formula, symmetry, theory, effective hole mass parallel to the ab plane [mₑ]
BeGaSbS, R3m, ML-r²SCAN+rVV10, 0.219